Surrogate-model predictions

crystal & theory & remark & work of separation [J m⁻²] \\
\hline
P6/mmm YCu5(10-10) on I-42m Zr3GeO8(101) & estimated r2SCAN+rVV10 & this method failed a lab check: work of separation & 1.98 \\